{"compound": "Co2Si-type dinickel silicide (100)/barium (110) interface", "method": "ML-r2SCAN+rVV10", "remark": "this method failed a lab check", "interfacial work of separation [J/m^2]": 2.20}